Output of a DFT surrogate for possibly hypothetical materials (not simulated directly):

Y$_{15}$Ni$_3$W$_2$N$_{16}$ (P2/m) was studied in ML-DFT (r2SCAN), where its estimated band gap equals 0.00 eV.
Ir$_2$BiSc(BO$_3$)$_4$ (P1) was studied in ML-DFT (r2SCAN), where its estimated band gap equals 2.04 eV.
Na3Ca3EuCo5AsP5 (Pmm2) was studied in ML-DFT (r2SCAN), where its estimated band gap equals 0.00 eV.
Within ML-r2SCAN+rVV10, C$_{12}$H$_{20}$N$_2$O$_2$ (C2/c) is found to have an estimated band gap of 3.91 eV.
Ni$_2$ZnGe$_3$ (C222) was studied in ML-DFT (r2SCAN), where its estimated band gap equals 0.00 eV.
V$_2$Os$_3$Al (P4/mmm) was studied in ML-DFT (r2SCAN), where its estimated band gap equals 0.00 eV.
Within ML-DFT (r2SCAN), Hf$_3$Ti$_6$Sn$_2$Ge$_6$Pb$_4$ (P$\bar{3}$1m) is found to have an estimated band gap of 0.00 eV.
Within ML-DFT (r2SCAN), Ba$_{17}$Lu$_6$Hf$_6$O$_{39}$ (I4/mmm) is found to have an estimated band gap of 2.74 eV.